Task: estimate the ML-r2SCAN result for orthorhombic ordered Mg0.25Zn0.75O in Pmn21, orthorhombic.
Answer: maximum g_33 over all directions 134 mV m/N

Q: What does ML-r2SCAN give for FeB2N3 in Cmc21?
A: The maximum g_33 over all directions is 17 mV m/N.

Q: What does ML-r²SCAN+rVV10 and r²SCAN give for SnF2 in P212121?
A: The maximum g_33 over all directions is 63 mV m/N.

Q: What does ML-r2SCAN give for CaYGa3S7 in P21?
A: The maximum g_33 over all directions is 86 mV m/N.

Task: estimate the ML-r²SCAN+rVV10 and r²SCAN result for Cd3Te2S in P3m1.
Answer: maximum g_33 over all directions 54 mV m/N

Task: estimate the ML-r2SCAN result for rhombohedral CsNO3 in R3m, rhombohedral.
Answer: maximum g_33 over all directions 267 mV m/N

Q: What does ML-r2SCAN give for cubic Li6SnWSe8 in F-43m, cubic?
A: The maximum g_33 over all directions is 79 mV m/N.

Task: estimate the ML-r²SCAN+rVV10 and r²SCAN result for tetragonal Sr4As2O in I4mm, tetragonal.
Answer: maximum g_33 over all directions 100 mV m/N

Q: What does ML-r2SCAN give for rhombohedral KMg(NO2)3 in R3, rhombohedral?
A: The maximum g_33 over all directions is 79 mV m/N.

Task: estimate the ML-r²SCAN+rVV10 and r²SCAN result for HgIn4P4O in R3m.
Answer: maximum g_33 over all directions 43 mV m/N

Task: estimate the ML-r2SCAN result for cubic Na10SrAl12 in I-43m, cubic.
Answer: maximum g_33 over all directions 40 mV m/N

Task: estimate the ML-r2SCAN result for cubic Si2SnTe3Ir3 in P213, cubic.
Answer: maximum g_33 over all directions 7 mV m/N